Task: estimate the ML-RPBE result for the (20-1) face of Au1 Ru1 Si6 (C2/m).
Answer: adsorption energy of OH by RPBE -0.81 eV

Task: estimate the ML-RPBE result for the (001) face of In1 Mn1 Ni2 Rh2 Sr2 (I-4m2).
Answer: adsorption energy of H by RPBE -0.41 eV

Q: What does ML-r2SCAN meta-GGA give for the (100) face of B2 C2 Tm1 (P4/mbm)?
A: The adsorption energy of CH3 by r2SCAN is -0.54 eV.

Task: estimate the ML-RPBE result for the (101) surface of NbRh2B2 (I4/mmm).
Answer: adsorption energy of H by RPBE -0.54 eV

Task: estimate the ML-r2SCAN meta-GGA result for the (11-20) surface of Pd3Co3In2 (R3m).
Answer: adsorption energy of F by r2SCAN -0.70 eV

Task: estimate the ML-RPBE result for the (001) surface of Rh19Si5B16 (P-4m2).
Answer: adsorption energy of O by RPBE -0.09 eV

Q: What does an ML model of the study of adsorption in HSE06+D4 (starting from r²SCAN's structures) give for the (131) surface of HfZr4N6 (C2/m)?
A: The adsorption energy of CO by HSE06+D4 is -1.09 eV.

Q: What does ML-RPBE give for the (0001) face of Mo1 V1 W4 (P-3m1)?
A: The adsorption energy of H by RPBE is -0.62 eV.

Task: estimate the ML-r2SCAN meta-GGA result for the (11-22) face of Ca1 Pt1 Y1 (P-3m1).
Answer: adsorption energy of H by r2SCAN -0.82 eV

Task: estimate the ML-RPBE result for the (10-3) face of La4 P1 Pt1 Te2 (P2/m).
Answer: adsorption energy of H by RPBE -0.46 eV

Task: estimate the ML-RPBE result for the (111) face of B1 Mn2 Pt6 (Fm-3m).
Answer: adsorption energy of C by RPBE 2.75 eV

Task: estimate the ML-BEEF-vdW, on RPBE's structures result for the (21-30) face of C2 Ti3 Y1 (P6_3/mmc).
Answer: adsorption energy of OH by BEEF-vdW -2.66 eV

Q: What does ML-RPBE give for the (110) face of Al1 Ga4 Ir1 Sc1 (P4/mmm)?
A: The adsorption energy of N by RPBE is -0.32 eV.

Task: estimate the ML-r2SCAN meta-GGA result for the (111) surface of Fe3Pt (Pm-3m).
Answer: adsorption energy of O by r2SCAN -1.06 eV

Task: estimate the ML-RPBE result for the (102) face of Au1 Ca1 Se3 Y1 (P2_1/m).
Answer: adsorption energy of H by RPBE 0.57 eV

Q: What does an ML model of the study of adsorption in HSE06 (starting from r²SCAN+rVV10's structures) give for the (010) face of As2 Ga1 K2 Li1 (Pnnm)?
A: The adsorption energy of H by HSE06 is 0.97 eV.

Task: estimate the ML model of the study of adsorption in HSE06+D4 (starting from r²SCAN+rVV10's structures) result for the (010) surface of Ca3Cu5 (Cmcm).
Answer: adsorption energy of CO by HSE06+D4 -1.16 eV

Q: What does ML-BEEF-vdW, on RPBE's structures give for the (53-1) face of Na2 Pb1 S2 (C2/c)?
A: The adsorption energy of H by BEEF-vdW is 1.01 eV.

Q: What does ML-RPBE give for the (201) face of Ir1 Pt5 Sc1 Sn1 (P4/mmm)?
A: The adsorption energy of H by RPBE is -0.58 eV.

Task: estimate the ML-RPBE result for the (11-1) face of As16 I8 S9 Se3 (P-1).
Answer: adsorption energy of H by RPBE 0.57 eV

Q: What does an ML model of the study of adsorption in HSE06+D4 (starting from r²SCAN's structures) give for the (010) surface of CaOsO3 (C2/c)?
A: The adsorption energy of H by HSE06+D4 is -1.03 eV.

Q: What does ML-RPBE give for the (103) face of H4 Na1 Pd2 (I4/mmm)?
A: The adsorption energy of COOH by RPBE is -0.34 eV.

Task: estimate the ML-r2SCAN meta-GGA result for the (101) face of Al3 Ga3 Te16 (Imma).
Answer: adsorption energy of CO by r2SCAN -0.41 eV

Task: estimate the ML-RPBE result for the (301) face of Ge2 Rh1 Sc4 Sm2 (I4/mmm).
Answer: adsorption energy of HCOO by RPBE -3.66 eV